ZnGa6Si3SnN11 (P1) was studied in ML-r2SCAN meta-GGA, where its maximum shear piezoelectric charge constant equals 6 pC/N.